Output of a DFT surrogate for possibly hypothetical materials (not first-principles results).

We ran ML-r2SCAN on the (100) surface plane of N4 Si1 Ti6 [Cmcm, orthorhombic] and found that its work function is 3.3 eV.
We ran ML-r²SCAN+rVV10 on Ba4 La4 O15 Pd1 Zn3 [P63mc, hexagonal] and found that its shear modulus G is 50 GPa.
We ran ML-r²SCAN+rVV10 with HSE06 band edges on hexagonal MoSe2 (0001) deposited on tetragonal BaZrN2 (001) and found that its ΔEv (MoSe2 relative to BaZrN2) is -0.7 eV.
We ran ML-DD-RSH-CAM on N substituting for Te (N_Te) in Au1 Ba1 La1 Se2 Te1 [Cmcm, orthorhombic] (remark: further charges may be stable) and found that its (-/0) level relative to the valence band maximum is 0.1 eV.
We ran ML-r²SCAN+U on a learned potential's paths on diffusion of interstitial O in Al4 Ca1 O8 Sr1 [P21, monoclinic] (ion charge: -2, path: the easiest) and found that its migration energy ΔEm is 0.9 eV.
When Co1 F5 Tl1 [C2/c, monoclinic] is calculated with ML-r²SCAN+U, the me* is 0.6 m0.
When Co1 Ga15 Pb3 Y3 [P-6m2, hexagonal] is calculated with ML-r2SCAN, the enthalpy of formation is -0.3 eV per atom.
When the junction between In0.3125Ga0.6875As and Hg0.5625Cd0.4375S, (110) orientation, at the in-plane lattice constant of InP is calculated with ML-HSE06 with spin–orbit coupling (remark: this method failed a lab check), the ΔEv (In0.3125Ga0.6875As relative to Hg0.5625Cd0.4375S) is 0.9 eV.
When zinc-blende ZnTe (110) on top of tetragonal Zr2Si (001) is calculated with ML-r²SCAN+rVV10 (remark: this method failed a lab check), the work of separation W_sep is 2.1 J/m².
We ran ML-r2SCAN on (Ta2O5)0.399(SiO2)0.601 glass (remark: a learned potential made the glass) and found that its estimated electronic band gap taking tail states into account is 3.9 eV.
When Cu1 K2 Na1 Te5 Zn1 [P212121, orthorhombic] is calculated with ML-r2SCAN, the shear modulus G is 12 GPa.
When MgRh2Zn2B [P4/mmm] is calculated with ML-r2SCAN, the bulk modulus is 146 GPa.
When amorphous H51C27B22 at 1.958 g/cm³ is calculated with ML-r²SCAN+rVV10 (remark: a learned potential made the glass), the formation energy per atom is 0.1 eV per atom.
We ran ML-r²SCAN+rVV10 on the S_Se + Se_S antisite pair in ordered GeSe0.75S0.25 [P-1, triclinic] (charge: 0) and found that its energy cost of swapping two nearby atoms is 0.0 eV.
We ran ML-r²SCAN+rVV10 on cubic BAs (110) on top of aragonite-type LaBO3 (011) (remark: this method failed a lab check) and found that its work of separation W_sep is 0.4 J/m².
We ran ML-r²SCAN with HSE06 band edges on Cr on Cu's site in Cu2CdGeSe2S2 [C2] (in the growth that favours it most) (remark: further charges may be stable) and found that its defect formation enthalpy with the Fermi energy at midgap is 1.5 eV.